Neural-network predictions:

We ran ML-DFT (r2SCAN) on InPtPdSc (space group P-3m1, No. 164) and found that its characteristic Debye temperature Θ is 233 K. We ran ML-DFT (r2SCAN) on ScMgAg (space group P-62m) and found that its optical dielectric constant (imaginary part, 633 nm) is 14.2. When hexagonal TaB2(10-11) on top of cubic LiCl(100) is calculated with ML-r²SCAN+rVV10, the shortest interfacial contact distance is 2.54 angstrom. When K3Np2Tl2I13F2 (space group P-1) is calculated with ML-r²SCAN shifted to the HSE06 gap + spin-orbit coupling, the Abbe number is 8.2. When interstitial H in SnCdCu2Se3S (space group Cm, No. 8) is calculated with ML-r²SCAN, against HSE06's band edges, the deepest defect transition level, from the nearer of the VBM and CBM is 0.129 eV. When Ga2Fe2CaBa (space group P-3m1, No. 164) is calculated with ML-DFT (r2SCAN), the highest plasma frequency ω_p in any direction is 2.84 eV. When Ba2S3 (space group I41md, No. 109) is calculated with ML-r²SCAN+rVV10 and r²SCAN, the band center of the strongest IR absorption is 162 1/cm. We ran ML-DFT (r2SCAN) on GaPt4Ge (space group Cmcm, No. 63) and found that its crystallographic density D_x is 16.3 g cm⁻³.